crystal, space group, method, average electron effective mass [m_e]
Hg₂W₂O₇, "P1̄, triclinic", ML-r²SCAN, 1.08
Ca₃BiO₃Cl₃, "Pnma, orthorhombic", ML-r²SCAN, 4.1
Cs2CaMnCl6, P-3m1, ML-r2SCAN+U+rVV10, 10.3
C₁₃H₁₂ClN₃O₄, "C2/c, monoclinic", ML-r2SCAN+rVV10, 8.3
Na₂BaMnV₂O₈, "P3̄, trigonal", ML-r2SCAN+U, 6.1
BeCoAlO4, Pnma, ML-r2SCAN+U, 2.22
Ba₄SeO₃, "Pmn2₁, orthorhombic", ML-HSE06 + SOC, 0.55
CdGa₂Se₂, "R3̄m, rhombohedral", ML-r2SCAN+rVV10, 0.207
RbNpI2Br6, P-1, ML-r2SCAN+rVV10, 8.5
KAg₅F₈, "P1, triclinic", ML-r²SCAN, 6.4
VO(SeO3)·H2O, P-1, ML-r2SCAN+U, 5.0
Ag2Hg2SiSe3S2, P21, ML-r2SCAN+rVV10, 0.144
Rb4Cu2Sn3Ir2S12, R-3m, ML-r2SCAN+rVV10, 0.55
C₁₃H₉BrN₂O₂, "P2₁, monoclinic", ML-r2SCAN+rVV10, 7.2
KLi₃SrO₄, "P1̄, triclinic", ML-r²SCAN, 1.22
CaYbAlBrN₂, "R3m, rhombohedral", ML-r²SCAN, 0.57